Compound; Method; Remark; CBO (second layer − the first layer) [eV]
AlAs/In0.4375Ga0.5625As0.5P0.5 on InAs0.0625P0.9375(001); ML-HSE06 + spin-orbit coupling; this method failed a lab check; -0.35